Surrogate-model predictions

{"compound": "LaRh(010) on a NdMg2(100) substrate", "method": "ML-estimated r2SCAN+rVV10", "separation work [J m⁻²]": 1.5}
{"compound": "Ti5Se4(100) on a TbMg(111) substrate", "method": "ML-estimated r2SCAN+rVV10", "separation work [J m⁻²]": 1.71}
{"compound": "Pt(100) on a tetragonal HfO2(100) substrate", "method": "ML-estimated r2SCAN+rVV10", "remark": "this method failed a lab check: work of separation", "separation work [J m⁻²]": 1.53}
{"compound": "V3Sn(100) on a TiS3(001) substrate", "method": "ML-estimated r2SCAN+rVV10", "remark": "this method failed a lab check: work of separation", "separation work [J m⁻²]": 2.55}
{"compound": "TmAu(100) on a Mo3Te4(10-11) substrate", "method": "ML-estimated r2SCAN+rVV10", "separation work [J m⁻²]": 2.31}
{"compound": "Pm-3n V3Ge(111) on R-3m Bi(0001)", "method": "ML-estimated r2SCAN+rVV10", "separation work [J m⁻²]": 1.98}
{"compound": "Be(0001)/LiYF4(101) (scheelite structure)", "method": "ML-estimated r2SCAN+rVV10", "remark": "this method failed a lab check: a work of adhesion's change between two substrates", "ideal work of separation (W_sep) [J m⁻²]": 0.49}
{"compound": "Zr(0001)/Si-terminated W5Si3(110) (W5Si3 structure)", "method": "ML-estimated r2SCAN+rVV10", "remark": "this method has passed no lab check, and failed one on pairs that react", "ideal work of separation (W_sep) [J m⁻²]": 3.7}
{"compound": "YB12(110) on a Mg(0001) substrate", "method": "ML-estimated r2SCAN+rVV10", "separation work [J m⁻²]": 2.33}
{"compound": "Fm-3m Pb(111) on I-42d ZnGeP2(101)", "method": "ML-estimated r2SCAN+rVV10", "remark": "this method failed a lab check: work of separation", "separation work [J m⁻²]": 0.95}
{"compound": "PdAs2(110) on a Ge3N4(10-10) substrate", "method": "ML-estimated r2SCAN+rVV10", "remark": "this method failed a lab check: work of separation", "separation work [J m⁻²]": 2.04}
{"compound": "KSnAs(10-10) on a PtGeSe(010) substrate", "method": "ML-estimated r2SCAN+rVV10", "separation work [J m⁻²]": 0.8}
{"compound": "PdTe(0001) on a Sn(110) substrate", "method": "ML-estimated r2SCAN+rVV10", "separation work [J m⁻²]": 1.98}
{"compound": "Mo3Si(110) on a CeO2(110) substrate", "method": "ML-estimated r2SCAN+rVV10", "remark": "this method failed a lab check: work of separation", "separation work [J m⁻²]": 2.89}
{"compound": "Rh(111)/Ti2N(101) (anti-rutile structure)", "method": "ML-estimated r2SCAN+rVV10", "remark": "this method has passed no lab check, and failed one on pairs that react", "ideal work of separation (W_sep) [J m⁻²]": 4.39}
{"compound": "Fm-3m K2SiF6(110) on I41/a SrZnF4(001)", "method": "ML-estimated r2SCAN+rVV10", "separation work [J m⁻²]": 0.55}
{"compound": "Mo(110)/Nb-terminated Nb2AlC(0001) (211 MAX structure)", "method": "ML-estimated r2SCAN+rVV10", "remark": "this method has passed no lab check, and failed one on pairs that react", "ideal work of separation (W_sep) [J m⁻²]": 5.39}
{"compound": "LaPt2(111) on a TlBr(110) substrate", "method": "ML-estimated r2SCAN+rVV10", "remark": "this method failed a lab check: work of separation", "separation work [J m⁻²]": 1.21}
{"compound": "Ti2AlN(0001) on a BaSrTi2O6(110) [perovskite (100)] substrate", "method": "ML-estimated r2SCAN+rVV10", "remark": "this method failed a lab check: work of separation", "separation work [J m⁻²]": 3.19}
{"compound": "Mo(110) on a Cu2HgSiTe4(001) substrate", "method": "ML-estimated r2SCAN+rVV10", "remark": "this method failed a lab check: work of separation", "separation work [J m⁻²]": 2.54}
{"compound": "CoSi2(110) on a Ti2O(0001) substrate", "method": "ML-estimated r2SCAN+rVV10", "separation work [J m⁻²]": 4.99}
{"compound": "LaPt2(110) on an AlTi4N3(0001) substrate", "method": "ML-estimated r2SCAN+rVV10", "separation work [J m⁻²]": 4.05}
{"compound": "LaNi2(100) on a tetragonal HfO2(100) substrate", "method": "ML-estimated r2SCAN+rVV10", "remark": "this method failed a lab check: work of separation", "separation work [J m⁻²]": 1.94}
{"compound": "Ti5Te4(110) on an Yb(100) substrate", "method": "ML-estimated r2SCAN+rVV10", "separation work [J m⁻²]": 1.35}